Estimated by a model fitted to DFT

Formula & Theory & Remark & Work of separation [J/m²] \\
\hline
Pt$_2$B(0001) grown on PdGa(111) & ML-estimated r2SCAN+rVV10 & - & 3.2 \\
CdAs$_2$O$_6$(10$\bar{1}$0) grown on Lu$_2$Si$_2$O$_7$(010) & ML-estimated r2SCAN+rVV10 & - & 1 \\
P-3m1 NiTe2(0001) on P21/m TaSe3(001) & ML-estimated r2SCAN+rVV10 & - & 0.4 \\
KrF$_2$(101) grown on SrSb$_2$O$_6$(10$\bar{1}$1) & ML-estimated r2SCAN+rVV10 & - & 0.6 \\
NbGa$_3$(001) grown on RbLaO$_2$(0001) & ML-estimated r2SCAN+rVV10 & this method failed a lab check: work of separation & 0.4 \\
MoB$_2$(10$\bar{1}$1) grown on Mo$_2$C(101) & ML-estimated r2SCAN+rVV10 & - & 5.1 \\
ZrH$_2$(101) grown on ZrW$_2$(111) & ML-estimated r2SCAN+rVV10 & - & 3.3 \\
ThRh$_3$(111) grown on Sb$_2$Te(0001) & ML-estimated r2SCAN+rVV10 & - & 2.4 \\
Ccce AuSn4(010) on P-6m2 ZrTe(11-20) & ML-estimated r2SCAN+rVV10 & - & 1.1 \\
P6/mmm MgB2(10-11) on R-3m KNdTe2(0001) & ML-estimated r2SCAN+rVV10 & this method failed a lab check: work of separation & 0.3 \\
Cmcm Fe3Al2Si4(021) on Fm-3m ZrN(100) & ML-estimated r2SCAN+rVV10 & - & 2.4 \\
Pnnm NiSb2(010) on R-3m RbDyO2(10-14) & ML-estimated r2SCAN+rVV10 & this method failed a lab check: work of separation & 0.5 \\
FePt(001) grown on Sb(0001) & ML-estimated r2SCAN+rVV10 & - & 2.4 \\
V$_3$S(101) grown on PaN(111) & ML-estimated r2SCAN+rVV10 & - & 3.5 \\
Fd-3m SrPd2(111) on R-3m SrNiF6(11-20) & ML-estimated r2SCAN+rVV10 & this method failed a lab check: work of separation & 3.3 \\
Co$_2$MnSi(111) grown on NdB$_6$(111) & ML-estimated r2SCAN+rVV10 & - & 3.1 \\
ZnO(10$\bar{1}$0) grown on BiNbO$_4$(110) & ML-estimated r2SCAN+rVV10 & - & 1.2 \\
GeAsSe(001) grown on Si$_2$N$_2$O(110) & ML-estimated r2SCAN+rVV10 & - & 0.7 \\
hexagonal Co(10$\bar{1}$0) grown on VN(100) & ML-estimated r2SCAN+rVV10 & - & 2.9 \\
Fm-3m NbC(100) on Ibam Ba2ZnBi2(010) & ML-estimated r2SCAN+rVV10 & this method failed a lab check: work of separation & 0.9 \\
P63/mmc Sr(0001) on R-3m KLaO2(10-14) & ML-estimated r2SCAN+rVV10 & this method failed a lab check: work of separation & 0.4 \\
ZrS(001) grown on YCu$_5$(10$\bar{1}$0) & ML-estimated r2SCAN+rVV10 & - & 1.5 \\
Fm-3m CaF2(111) on Pn-3m Cu2O(111) & ML-estimated r2SCAN+rVV10 & - & 0.8 \\
GdScO$_3$(110) grown on La$_4$Ti$_3$O$_{12}$(0001) & ML-estimated r2SCAN+rVV10 & - & 1.9 \\
Sr$_2$TiO$_4$(001) grown on SrSnO$_3$(001) & ML-estimated r2SCAN+rVV10 & - & 0.9 \\
Zr(0001) grown on CsCl(110) & ML-estimated r2SCAN+rVV10 & this method failed a lab check: work of separation & 0.6 \\
Pn-3m SiC2N4(110) on Pm-3m LaAlO3(110) & ML-estimated r2SCAN+rVV10 & - & 1.2 \\
monoclinic BiVO$_4$(11$\bar{1}$) grown on RuSb$_2$(010) & ML-estimated r2SCAN+rVV10 & - & 0.4 \\
4H SiC(0001)B grown on hexagonal MoS$_2$(0001) & ML-estimated r2SCAN+rVV10 & - & 0.6 \\
Au(111) grown on RhSi(100) & ML-estimated r2SCAN+rVV10 & - & 2.3 \\
Pm-3m CoAl(110) on R-3c LaCuO3(10-14) & ML-estimated r2SCAN+rVV10 & - & 3.9 \\
P-3m1 SrMg2N2(0001) on P-31m InSiTe3(0001) & ML-estimated r2SCAN+rVV10 & - & 0.6 \\